formula	space group	case	functional	remark	result
AlAs0.3125P0.5Sb0.1875/Ge heterostructure on AlP0.75Sb0.25(001)	-	-	ML-HSE06 + SOC	this method failed a lab check	conduction band offset Ec(Ge) − Ec(AlAs0.3125P0.5Sb0.1875) 0.22 eV
Ag2ZnSnSe2S2	#6	at 300 K	ML-DFT-r2SCAN	-	isotope-pure lattice thermal conductivity (LTC) 0.82 W/(m K)
a-(In2O3)0.29(SnO2)0.465(MgO)0.245	-	-	ML-r²SCAN+rVV10	a learned potential made the glass	density 6.28 g/cm³
N4PtRh3	#25	-	ML-DFT-r2SCAN	-	bulk elastic modulus 266 GPa
LaIn2Te2Se	#127	-	ML-DFT-r2SCAN	-	electrical resistivity at 300 K 99 μΩ cm
CaHfO3/PbHfO3 heterostructure on BaSnO3(001)	-	-	an ML model of a dielectric-dependent hybrid + SOC	this method failed a lab check	valence band offset Ev(CaHfO3) − Ev(PbHfO3) -1.09 eV
Si2WO7	#164	-	ML-r²SCAN+rVV10	-	formation enthalpy -2.65 eV atom⁻¹
KNd(SO4)2	#14	-	ML-DFT-r2SCAN	without LO-TO splitting	highest-frequency Γ mode without LO–TO splitting 1264 cm^-1
amorphous Se96Al4 oxynitride with 84% N	-	-	ML-r²SCAN+rVV10	a learned potential made the glass	density 3.79 g/cm³
Ca8Ni15MnO24(O2)8	#6	-	ML-r²SCAN+U	-	formation enthalpy -1.43 eV atom⁻¹
Mo2PuO4	#62	-	ML-DFT-r2SCAN	-	effective mass of a hole (m*h) 7.9 m0
TaGaO4	#12	-	ML-r²SCAN+U	-	me* 1.49 m0
In0.5625Ga0.4375As/GaAs0.75Sb0.25 on InP(001)	-	-	ML-HSE06 + SOC	this method failed a lab check	valence band offset Ev(In0.5625Ga0.4375As) − Ev(GaAs0.75Sb0.25) -0.29 eV
Ca2HgAs2 (1 1 0)	#36	-	ML-r²SCAN+rVV10	-	ionization energy 3.96 eV
Ga3PSe3	Pmn21	interstitial F	an ML model of the study of a defect (r²SCAN, against HSE06's band edges)	further charges may be stable	energy of formation of the defect with the Fermi energy at the gap centre, in the growth limit that favours it 0.80 eV
P6/mmm SrPd5(0001) on Fm-3m UN2(111)	-	-	ML-r²SCAN+rVV10	this method failed a lab check	work of separation (WoS) 2.38 J/m^2
a-(SiO2)0.696(BaO)0.217(B2O3)0.087	-	-	ML-r²SCAN with HSE06's shift	a learned potential made the glass; this method failed a lab check	predicted optical band gap Eg from the Tauc plot 6.52 eV
Ti28Mo8N39	Pmna	-	ML-DFT-r2SCAN	-	predicted band-gap energy 0.00 eV
BiVSe4 (1 0 0)	#141	-	an ML model of the study of adsorption in HSE06 (starting from r²SCAN+rVV10's structures)	-	ΔE_ads(CO) at the HSE06 level -0.11 eV
Ba11Ta3Ru3O24	#74	-	ML-DFT-HSE06	-	predicted band-gap energy 1.14 eV
a-Hf0.6Ta0.4O2.2/GaN gate stack	-	-	ML-r²SCAN with hybrid band edges	a learned potential made the glass; this method failed a lab check	conduction-edge offset (Hf0.6Ta0.4O2.2 minus GaN) 1.59 eV
Ag4MnF7	#12	-	ML-DFT-r2SCAN	-	formation enthalpy -1.67 eV atom⁻¹
SrPt6Al12	#166	-	ML-DFT-r2SCAN	-	bulk elastic modulus 128 GPa
ZrPd3/AlN (000-1) Schottky contact	-	-	ML-r²SCAN with HSE06 band edges	this method failed a lab check	n-type Schottky barrier height 2.37 eV